# Values estimated by a neural network for known or invented materials (not simulated directly)

ML-HSE06+D3 run on monoclinic Cd3Rb2SiP4 (Cm, no. 8) finished: estimated VBM–CBM gap = 1.0 eV
ML-r²SCAN+rVV10 run on interface between Al(111) and Ni2Si(100) (Co2Si structure) (remark: this method failed a lab check) finished: ideal work of separation (W_sep) = 3.2 J/m²